Rough figures, taken from calculations and perturbed at random.

Based on approximate DFT-HSE06, the pairing energy for neutral defects (energy released on pairing) for the $\mathrm{Mg_{Zn}}$-$\mathrm{v_{O}}$ associate in indium gallium zinc oxide (P2/m, compositionally ordered alloy) is estimated at about -0.5 eV.
The E$_{CBM}$ - E(4+/7+) for the $\mathrm{Mo_{In}}$-$\mathrm{N_{O}}$ associate in bixbyite diindium trioxide (remark: the host may rearrange around Mo_In–N_O(+7); Mo_In–N_O(+7) may not be converged; the host may rearrange around Mo_In–N_O(+4)), according to approximate DFT-HSE06, is about 2.58 eV.
For reference, the approximate DFT-HSE06 pairing energy for neutral defects (energy released on pairing) for Ga on Si's site next to P on Si's site in alpha-quartz SiO2 (P3221) is 6.5 eV.
In the approximate DFT-HSE06 description of Ga migration by the vacancy mechanism in ZnS (F-43m, zinc-blende, on Zn's site, paired with a vacancy of Zn, charge -1), the highest transition state energy for dopant hopping is about 2.3 eV.
Estimated metastable E(0/+) - E$_{VBM}$ for the $\mathrm{Ba_{Hf}}$-$\mathrm{v_{O}}$ associate in monoclinic hafnium(IV) oxide (P2$_{1}$/c) (approximate DFT-r2SCAN): about -0.3 eV.
According to approximate DFT-r2SCAN, the solute–vacancy binding energy E$_{b}$ (E$_{b}$ > 0 for attraction) for diffusion of the $\mathrm{Ti_{Ni}}$-$\mathrm{v_{Ni}}$ complex in fcc nickel equals 0.09 eV.
In the approximate DFT-r2SCAN description of a film of Ir$_{3}$Sb on amorphous hafnium silicate (remark: a learned potential made the glass), the unrelaxed work of separation is about 0.12 J/m2.
